Machine-learning estimates, not calculations

formula & system & method & remark & result \\
\hline
monoclinic gallium oxide & (As_{Ga}–Cu_{i}) defect complex & ML-DFT-HSE06 & shallow levels aren't counted & (3+/+) transition level above the valence band 2.4 eV \\
aluminum arsenide & (Ti_{Al}–H_{i}) defect complex & ML-estimated DFT-HSE06 & shallow levels aren't counted & (2+/0) transition level above the valence band 0.45 eV \\